Estimates for ideal, clean interfaces

Fd-3m YPt2(111) on Pm-3m NbRh3(111) by ML-r2SCAN+rVV10 → work of separation 4.23 J/m2